formula  theory  remark  formation energy per atom [eV atom⁻¹]
Ta0.81Zr0.19O2.405 glass  ML-r²SCAN+rVV10  a learned potential made the glass  -3.13
P2O5-SiO2-B2O3 glass (42.5 mol% SiO2 and 8.7 mol% B2O3, balance P2O5)  ML-r²SCAN+rVV10  a learned potential made the glass  -2.45
amorphous B70Si24N6 at 2.165 g/cm³  ML-r²SCAN+rVV10  a learned potential made the glass  0.21
amorphous Ge80C20 at 2.101 g/cm³  ML-r²SCAN+rVV10  a learned potential made the glass  0.41
Zr0.77Ti0.13Ga0.1O1.95 glass  ML-r²SCAN+rVV10  a learned potential made the glass  -3.49
amorphous In50Sn38Ir12 oxide  ML-r²SCAN+rVV10  a learned potential made the glass  -1.78
H32Zr68 glass (ρ = 2.136 g/cm³)  ML-r²SCAN+rVV10  a learned potential made the glass  -0.24
Si0.86B0.07Zr0.07OxNy glass (N/(N+O) = 0.08)  ML-r²SCAN+rVV10  a learned potential made the glass  -2.79
Hf0.52Lu0.32Zr0.16OxNy glass (N/(N+O) = 0.5)  ML-r²SCAN+rVV10  a learned potential made the glass  -2.70
Ag15Ge17S53Se15 glass  ML-r²SCAN+rVV10  a learned potential made the glass  -0.09
amorphous Si59Al41 oxynitride with 18% N  ML-r²SCAN+rVV10  a learned potential made the glass  -2.65
Ge39S4Se57 glass  ML-r²SCAN+rVV10  a learned potential made the glass  -0.19